Surrogate-model predictions for known or invented materials:

With ML-r2SCAN, we obtain for HfAg2Ir3 [P-1] an interband contribution to ε_2 at 0.75 eV of 56. Calculations on Ba₂As₂O₅ [P2₁/c, no. 14] with ML-r2SCAN + SOC yield an E_g (r2SCAN+SOC) of 3.27 eV. With ML-r2SCAN+rVV10, we obtain for Cs₂MnSe₂ [R3̄c, no. 167] a largest phonon band gap of 33 cm^-1. Calculations on C15H16O4S [P-1] (at 300 K) with ML-r2SCAN yield a percent of heat-carrying phonon scattering due to four-phonon processes of 19.6. Calculations on Cs2MgGe [Cmcm] (at 300 K) with ML-r2SCAN yield a wave-like tunneling share of κ_L in percent of 12.5. Calculations on Y₂Pd₂Ag [C2/c, no. 15] with ML-r2SCAN yield a width of the photon-energy range with hyperbolic dispersion of 0.000 eV. With ML-r2SCAN, we obtain for Li3Ca2HfSe6 [C2/m] an E_coh of 4.19 eV atom⁻¹. Calculations on TaPtF7 [I4/m] with ML-r2SCAN yield a predicted minimum vertical gap between the valence and conduction bands of 2.16 eV. Calculations on CoAu₂Cu [P4/mmm, no. 123] with ML-r2SCAN yield a worst-axis resistivity scaling figure of merit ρ_0 × λ of 14.8 ×10⁻¹⁶ Ω m². Calculations on LiTaMnRh [R3m, no. 160] with ML-r2SCAN yield an interband contribution to ε_2 at 1 eV of 34.4. With ML-r2SCAN, we obtain for EuIr₂Si₂ [Amm2, no. 38] a worst-axis resistivity scaling figure of merit ρ_0 × λ of 30.1 ×10⁻¹⁶ Ω m². Calculations on BaNi₂F₆ [P3̄1m, no. 162] with ML-r2SCAN+U yield a T_CW of 6 K.